Values estimated by a neural network for possibly hypothetical materials (not calculations):

ML-r2SCAN+rVV10 with HSE06 band edges run on Cu2ZnGeTe4 (I-4), Ni incorporated on the Cu sublattice, at the defect's most favorable μ limit (remark: further charges may be stable) finished: formation energy with Fermi level in mid gap = 0.70 eV
ML-r2SCAN with HSE06's shift run on a-As-Te-Ge (25 at.% Te and 22 at.% Ge, balance As) (remark: a learned potential made the glass; this method failed a lab check) finished: estimated Tauc gap = 0.63 eV
ML-r2SCAN meta-GGA run on Ba2ScGa6Cu6Au3 (P-3m1) finished: plasma frequency = 4.55 eV
ML-r2SCAN meta-GGA run on La6Yb2In3GaAg4 (P4/mmm) finished: plasma frequency = 2.46 eV
ML-r2SCAN with HSE06 band edges run on silver gallium sulfide (Pna2_1), Sr incorporated on the Ag sublattice (remark: further charges may be stable) finished: transition level above valence band (+1/0) = 2.36 eV
ML-r2SCAN meta-GGA run on BiNbMo4O16 (Pma2), neutral Mo vacancy, Mo-rich finished: formation energy = 11.03 eV
ML-r2SCAN meta-GGA run on Zr3Pb4Se9O16F24 (Fm-3m) finished: mean electron effective mass = 5.2 m_e
ML-r2SCAN+U run on Ta2Nb3Fe5O20 (P21/c), (10-1) surface, from the bulk band edges finished: ionization energy = 7.31 eV
ML-r2SCAN+rVV10 with HSE06 band edges run on AgBr(100) [Fm-3m]/SiGe(110) [F-43m] heterointerface finished: valence offset (film less substrate) = -1.15 eV
ML-r2SCAN meta-GGA run on PuU2S6 (Immm) finished: plasma frequency = 0.65 eV
ML-r2SCAN+rVV10 run on film of InAs(110) [F-43m] on ZnAs(100) [Pbca] (remark: this method failed a lab check) finished: work of separation = 0.93 J/m²
ML-r2SCAN meta-GGA run on CrNi2Rh5 (Pmn2_1), (100)-oriented surface finished: work function = 4.85 eV
ML-r2SCAN meta-GGA run on KDyP2O7·2H2O (P21/c), (10-1) surface, from the bulk band edges (remark: 4f levels left out) finished: ionization energy = 7.25 eV
ML-HSE06 with spin–orbit coupling run on interface of InGaP (In fraction 0.25) with InAlP (In fraction 0.875), pseudomorphic on InP(001) (remark: this method failed a lab check) finished: electron barrier from the first layer into the second = -0.02 eV
ML-r2SCAN meta-GGA run on Li8V3Si4AsO16 (P21) finished: bulk modulus = 89 GPa
ML-r2SCAN meta-GGA run on amorphous niobium hafnium oxide (Nb0.61Hf0.39O2.305) (remark: a learned potential made the glass) finished: static dielectric constant = 20.4